Surrogate-model predictions

{"compound": "Hg3S2Cl2(100) with a NbB(010) overlayer", "method": "ML-r2SCAN+rVV10", "remark": "this method failed a lab check: work of separation", "work of separation W_sep [J/m²]": 3.23}
{"compound": "BaAg5(0001) with a SrTl(110) overlayer", "method": "ML-r2SCAN+rVV10", "work of separation W_sep [J/m²]": 1.55}